Ge6 Sc2 Ti1 (No. 21) | ML-r2SCAN | interband contribution to ε2 at 2 eV 26.6
Al8 Co8 Ru1 V4 (No. 99) | ML-r2SCAN | interband contribution to ε2 at 2 eV 24.7
Al2 Cr2 Ni2 Pd1 Pt1 (No. 115) | ML-r2SCAN | interband contribution to ε2 at 2 eV 15.3
Cu2 In1 O8 Ru1 (No. 123) | ML-r2SCAN | interband contribution to ε2 at 2 eV 11.3
Y3AuPtAgIn3 (P-6) | ML-r2SCAN | interband contribution to ε2 at 2 eV 20.1
Ag1 Al1 Cr2 (No. 40) | ML-r2SCAN | interband contribution to ε2 at 2 eV 20.8
Bi4 Mg2 Ta3 (No. 14) | ML-r2SCAN | interband contribution to ε2 at 2 eV 21.6
Ga5 La2 V2 Zn5 (No. 123) | ML-r2SCAN | interband contribution to ε2 at 2 eV 26.6
YZr2Pt3 (P4/mmm) | ML-r2SCAN | interband contribution to ε2 at 2 eV 10.5
Mn2 Mo1 Rh1 (No. 69) | ML-r2SCAN | interband contribution to ε2 at 2 eV 33.0
Cu3 W1 (No. 12) | ML-r2SCAN | interband contribution to ε2 at 2 eV 23.1
Ag1 Nd1 Ni4 (No. 216) | ML-r2SCAN | interband contribution to ε2 at 2 eV 21.8
Au6 Ge1 Sn2 Sr3 (No. 123) | ML-r2SCAN | interband contribution to ε2 at 2 eV 14.8
La9 Si5 Sn5 Y6 (No. 65) | ML-r2SCAN | interband contribution to ε2 at 2 eV 17.1
In1 La6 Ni8 Rh3 (No. 1) | ML-r2SCAN | interband contribution to ε2 at 2 eV 23.8
Sc3Al2IrSn3 (P-62m) | ML-r2SCAN | interband contribution to ε2 at 2 eV 21.3
KBa2Au4 (I-42d) | ML-r2SCAN | interband contribution to ε2 at 2 eV 8.6
In1 La1 Mg1 Pd1 Sc1 Sn3 (No. 160) | ML-r2SCAN | interband contribution to ε2 at 2 eV 20.6
As1 Se3 Y4 (No. 139) | ML-r²SCAN+rVV10 | interband contribution to ε2 at 2 eV 1.07
Ba3MgIn3 (P-3c1) | ML-r2SCAN | interband contribution to ε2 at 2 eV 16.3
Al8 Sr2 Tc3 Zn5 (No. 123) | ML-r2SCAN | interband contribution to ε2 at 2 eV 19.1
Ag6 Al6 Y1 (No. 161) | ML-r2SCAN | interband contribution to ε2 at 2 eV 26.5
Zr9Ta8MoRu2C18 (P4mm) | ML-r2SCAN | interband contribution to ε2 at 2 eV 14.4
Cu1 Ga1 Ni1 Sr1 (No. 216) | ML-r2SCAN | interband contribution to ε2 at 2 eV 9.8